Estimated by a model fitted to DFT

{"formula": "film of scheelite-type CaZnF4(101) on α-Ge3N4(10-10)", "xc": "estimated r2SCAN+rVV10", "work of separation (WoS) [J m-2]": 1.19}
{"formula": "film of rhombohedral Y2C(10-14) on orthorhombic CoGe2(111)", "xc": "estimated r2SCAN+rVV10", "work of separation (WoS) [J m-2]": 2.59}
{"formula": "film of rhombohedral MoB2(10-14) on orthorhombic RuB2(100)", "xc": "estimated r2SCAN+rVV10", "work of separation (WoS) [J m-2]": 3.76}
{"formula": "film of rhombohedral Sb(0001) on cubic LaB6(111)", "xc": "estimated r2SCAN+rVV10", "work of separation (WoS) [J m-2]": 0.62}
{"formula": "film of fcc Rh(111) on B2 VTc(111)", "xc": "estimated r2SCAN+rVV10", "work of separation (WoS) [J m-2]": 5.38}
{"formula": "P63/mmc Lu(0001) on Im-3m Fe(110)", "xc": "estimated r2SCAN+rVV10", "work of separation (WoS) [J m-2]": 3.92}
{"formula": "film of tetragonal MnIr(112) on α-Pt2Si(101)", "xc": "estimated r2SCAN+rVV10", "work of separation (WoS) [J m-2]": 3.44}
{"formula": "Pnma GeS(100) on C2/c CaGa4O7(20-1)", "xc": "estimated r2SCAN+rVV10", "work of separation (WoS) [J m-2]": 1.03}
{"formula": "film of tetragonal V5Si3(100) on cubic PtSn2(110)", "xc": "estimated r2SCAN+rVV10", "work of separation (WoS) [J m-2]": 2.92}
{"formula": "film of tetragonal LuVO4(110) on orthorhombic Li2PdO2(011)", "xc": "estimated r2SCAN+rVV10", "work of separation (WoS) [J m-2]": 0.48}
{"formula": "film of fcc Au(100) on tetragonal SnO2(101)", "xc": "estimated r2SCAN+rVV10", "remark": "this method failed a lab check: work of separation", "work of separation (WoS) [J m-2]": 1.17}
{"formula": "film of cubic Mo3Ge(100) on cubic Li2Se(111)", "xc": "estimated r2SCAN+rVV10", "remark": "this method failed a lab check: work of separation", "work of separation (WoS) [J m-2]": 1.04}
{"formula": "P6/mmm LaGa2(10-11) on Pnma LaYO3(110)", "xc": "estimated r2SCAN+rVV10", "remark": "this method failed a lab check: work of separation", "work of separation (WoS) [J m-2]": 1.18}
{"formula": "film of rock-salt ThP(100) on α-BaCu2S2(100)", "xc": "estimated r2SCAN+rVV10", "remark": "this method failed a lab check: work of separation", "work of separation (WoS) [J m-2]": 1.83}
{"formula": "Pm-3m CoAl(100) on Fm-3m ScSb(100)", "xc": "estimated r2SCAN+rVV10", "work of separation (WoS) [J m-2]": 3.33}
{"formula": "film of cubic Ar(100) on hexagonal MoTe2(0001)", "xc": "estimated r2SCAN+rVV10", "work of separation (WoS) [J m-2]": 0.15}
{"formula": "Mg(0001) bonded to Ta2O5(100) (B-type pentoxide structure)", "xc": "estimated r2SCAN+rVV10", "remark": "this method failed a lab check: a work of adhesion's change between two substrates", "interfacial cleavage energy [J m-2]": 0.88}
{"formula": "film of hexagonal MgB2(10-11) on cubic LaPd3(110)", "xc": "estimated r2SCAN+rVV10", "work of separation (WoS) [J m-2]": 3.04}
{"formula": "film of CsCl-type YbIn(111) on corundum-type Mg4Nb2O9(0001)", "xc": "estimated r2SCAN+rVV10", "remark": "this method failed a lab check: work of separation", "work of separation (WoS) [J m-2]": 1.84}
{"formula": "film of tetragonal FePd(101) on hexagonal NbSi2(10-10)", "xc": "estimated r2SCAN+rVV10", "work of separation (WoS) [J m-2]": 3.66}
{"formula": "film of cubic LaNi2(110) on cubic La2Hf2O7(110)", "xc": "estimated r2SCAN+rVV10", "remark": "this method failed a lab check: work of separation", "work of separation (WoS) [J m-2]": 1.25}
{"formula": "Pd(111) bonded to V-terminated V3Si(111) (A15 structure)", "xc": "estimated r2SCAN+rVV10", "remark": "this method has passed no lab check, and failed one on pairs that react", "interfacial cleavage energy [J m-2]": 4.61}
{"formula": "film of cuprite Cu2O(110) on cubic Cs2GeF6(111)", "xc": "estimated r2SCAN+rVV10", "work of separation (WoS) [J m-2]": 0.47}
{"formula": "film of rock-salt InTe(111) on rhombohedral NaHoS2(0001)", "xc": "estimated r2SCAN+rVV10", "remark": "this method failed a lab check: work of separation", "work of separation (WoS) [J m-2]": 0.67}